Estimated by a model fitted to DFT

formula & symmetry & system & method & result \\
\hline
HfZrO4 & Pc & Ge_Hf-Ta_Hf pair, an ordered alloy & ML-predicted HSE06 & binding energy (positive if they attract) (Ge_Hf(+1) + Ta_Hf(+1) → Ge_Hf–Ta_Hf(+2)) 0.08 eV \\
alpha-quartz SiO2 & - & Ca replacing a Si atom next to a Si vacancy & ML-predicted HSE06 & neutral complex dissociation energy 4.19 eV \\